Estimated by a model fitted to DFT

[surrogate HSE06] cuprite Cu2O, Zn on the Cu sublattice paired with a single Mn interstitial at nearest-neighbour distance: binding energy with the Fermi level at the valence band's top = -0.86 eV
[surrogate r2SCAN] germanium, W on Ge moving with a neighbouring V_Ge carrying total charge 0: migration barrier = 1.68 eV
[ML-predicted HSE06] cubic Y2O3, Cu_Y-Mg_Y pair: binding energy associated with Cu_Y(-1) + Mg_Y(-1) → Cu_Y–Mg_Y(-2) = 0.13 eV
[ML-predicted HSE06] bulk 2H-WSe2, complex of Mn on the W site and a Co interstitial: equilibrium binding energy at mid-gap = 0.38 eV
[ML-predicted r2SCAN] Y3Al5O12, Zr interstitial in the +2 charge state, garnet: hopping barrier for long-range diffusion = 1.34 eV
[surrogate HSE06] wurtzite AlN [P63mc], C_N-Co_i pair (remark: shallow levels aren't counted): +1/0 charge-state transition energy above the VBM = 2.36 eV
[ML-predicted HSE06] Hf0.5Zr0.5O2 in hafnia's polar orthorhombic form, with Hf and Zr in alternate (001) planes, tantalum substituting for hafnium next to a lithium atom at an interstitial site (remark: shallow levels aren't counted): transition level above valence band (-3/-4) = 5.39 eV
[estimated HSE06] cubic BN, Y_B-Na_i pair: binding energy (positive if they attract) (Y_B(0) + Na_i(0) → Y_B–Na_i(0)) = 0.96 eV
[ML-HSE06] zinc-blende GaP, complex of the Te_P substitutional defect and Te substituting for P at nearest-neighbour separation: complex binding energy for total charge +2 = -0.41 eV
[surrogate HSE06] In2O3 [Ia-3], interstitial tantalum diffusion, bixbyite, charge +1: activation energy for migration = 1.75 eV
[surrogate HSE06] tetragonal rutile SnO2, Sc on the Sn sublattice next to the Sn vacancy (remark: shallow levels aren't counted): -2/-3 ionization level above the VBM = 2.61 eV
[estimated HSE06] SiGe, ordered as zinc blende (the real alloy is random), O_i defect directly beside the Mg_Ge substitutional defect (remark: shallow levels aren't counted): 0/-2 thermodynamic level below the CBM = 0.38 eV
[ML-HSE06] silicon, complex of Ag on the Si site and substitutional Ru on the Si sublattice: binding energy (positive if they attract) (between neutral defects) = 2.08 eV
[ML-HSE06] BeO [P63mc], Ta interstitial with charge +1, wurtzite: migration enthalpy = 2.07 eV
[ML-HSE06] 2H-WS2, complex of an O_S substitution and a Cr_i interstitial (remark: shallow levels aren't counted): transition level for +2/+1 relative to the VBM = 0.6 eV
[ML-HSE06] α-SnO [P4/nmm], In replacing a Sn atom beside a Ba atom occupying a Sn site: reaction energy gain for Ba_Sn(0) + In_Sn(-1) → Ba_Sn–In_Sn(-1) = -0.01 eV
[ML-predicted HSE06] cubic ZnTe, nitrogen in place of one tellurium atom paired with interstitial cobalt: complex binding energy with E_F at mid-gap = 0.7 eV
[ML-estimated HSE06] alpha-quartz SiO2 [P3221], Zn_Si-Li_i pair (remark: shallow levels aren't counted): 0/-1 level, VBM-referenced = 1.64 eV
[ML-HSE06] cubic Sc2O3, Na on Sc's site next to interstitial Cu: equilibrium binding energy at mid-gap = 1.12 eV
[surrogate HSE06] tetragonal SrTiO3, nearest-neighbor pair of Sn substituting for Ti and K in place of one Ti atom: complex binding energy with E_F at the host's own trapped hole's level = 0.01 eV
[surrogate HSE06] beta-Si3N4 [P63/m], Ga_Si substitutional defect with P occupying one Si site as its nearest neighbour: complex binding energy, Ga_Si(-1) + P_Si(+1) → Ga_Si–P_Si(0) = 0.75 eV
[estimated HSE06] cubic AlAs, Mn interstitial beside W at an Al site: neutral complex dissociation energy = 0.99 eV
[ML-predicted HSE06] rhombohedral LaAlO3 [R-3c], substitutional In on the Al site immediately neighbouring Cd at a site normally held by La: charge-conserving binding energy for Cd_La(-1) + In_Al(0) → Cd_La–In_Al(-1) = 0.21 eV
[ML-estimated HSE06] monoclinic HfO2, one K atom in an interstitial position and substitutional Ag on the Hf site on neighbouring sites: energy lowering upon pairing, Ag_Hf(-1) + K_i(+1) → Ag_Hf–K_i(0) = 1.05 eV
[estimated HSE06] α-Al2O3 [R-3c], interstitial O atom paired with Fe at a site normally held by Al at nearest-neighbour distance (remark: shallow levels aren't counted): (-2/-3) level measured from the valence band maximum = 5.27 eV
[ML-predicted HSE06] cubic BAs [F-43m], Sc in place of one B atom next to a vacancy on the As site (remark: shallow levels aren't counted): ε(0/-1) measured down from the conduction band edge = 0.7 eV
[estimated HSE06] 4H-SiC, gold substituting for carbon next to calcium on the silicon site: binding energy (attraction positive) for Au_C(+1) + Ca_Si(-1) → Au_C–Ca_Si(0) = 2.46 eV
[ML-predicted HSE06] hafnon, HfSiO4, Co_i interstitial beside a Sc atom occupying a Si site (remark: shallow levels aren't counted): thermodynamic +1/0 level above the valence band = 3.45 eV
[estimated r2SCAN] orthorhombic YF3, S on F moving with a neighbouring V_F in the -2 charge state: rate-limiting migration barrier = 2.09 eV
[ML-estimated HSE06] CdTe [F-43m], S hopping via vacancies, zinc-blende, on Te's site, paired with a vacancy of Te, charge 0: energy barrier for diffusion (excluding formation) = 1.66 eV
[ML-HSE06] bulk 2H-MoS2, Cu at a site normally held by Mo in the first coordination shell of the S vacancy: association energy for Cu_Mo(-1) + v_S(0) → Cu_Mo–v_S(-1) = 1.4 eV
[ML-HSE06] α-quartz GeO2 [P3121], Mn atom occupying a Ge site paired with substitutional Ti on the Ge sublattice (remark: shallow levels aren't counted): (+1/0) level measured from the valence band maximum = 2.26 eV